ML estimates for possibly hypothetical materials.

ML-r²SCAN run on Ni₀.₆₂Nb₀.₁₆Al₀.₀₇Si₀.₁₅ metallic glass (remark: a learned potential made the glass) finished: formation energy = -0.33 eV/atom
ML-r2SCAN+rVV10 run on KCl₆F₂ in P1̄, no. 2 finished: hole mass = 4.1 m_e
ML-r²SCAN run on amorphous Ga43In39Al10Zn8 oxide (remark: a learned potential made the glass) finished: static dielectric constant = 13.1
ML-r²SCAN run on Al₂Si₂O₇ in Fd3̄m, no. 227, (110) slab finished: ionization energy = 6.86 eV
ML-r2SCAN+rVV10 with HSE06 band edges run on Fm-3m CoSi2(111) on Pnnm In4Se3(010) (remark: this method failed a lab check) finished: electron barrier = 0.30 eV
ML-r²SCAN run on amorphous Ca39Al36Te25 oxynitride with 17% N (remark: a learned potential made the glass) finished: static dielectric constant = 12.7
ML-r²SCAN run on amorphous Si81N12O7 at 2.475 g/cm³ (remark: a learned potential made the glass) finished: static dielectric constant = 16.1
ML-r²SCAN run on Sr₂Zn₃Si₆NiGe₂Pd₆ in I4/mmm, no. 139 finished: shear modulus = 37.6 GPa
ML-r2SCAN+rVV10 run on amorphous B63Al33Mg4 oxide (remark: a learned potential made the glass) finished: Young's modulus = 60 GPa
ML-r2SCAN+rVV10 with HSE06 band edges run on MoSi₂(110)/BiOI monolayer junction (remark: this method failed a lab check) finished: electron barrier = -0.61 eV
ML-r2SCAN+rVV10 run on a-Ge₀.₀₉Te₀.₇₅S₀.₁₆ (remark: a learned potential made the glass) finished: Young's modulus = 18.8 GPa
ML-r2SCAN+rVV10 run on BeZnTe₂ in Cm, no. 8 finished: hole mass = 0.45 m_e
ML-r2SCAN+rVV10 with HSE06 band edges run on cubic potassium cesium antimonide, Sr incorporated on the K sublattice (remark: further charges may be stable) finished: transition level above valence band (+1/0) = 1.78 eV
ML-r²SCAN run on AgMgAsO₄ in I4̄, no. 82, at 300 K finished: isotopically pure lattice thermal conductivity = 1.74 W/(m K)
ML-r2SCAN+rVV10 run on Pm3̄m Ni₃Si(110) on a F4̄3m AlP(111)A substrate (remark: this method failed a lab check) finished: work of separation = 3.50 J/m²
an ML model of the study of a defect (r2SCAN+rVV10, against HSE06's band edges) run on MgBeSn₂As₄ in I4̄, no. 82, Si incorporated on the As sublattice (remark: further charges may be stable) finished: defect's formation energy in mid-gap, under the growth that favours it = 1.54 eV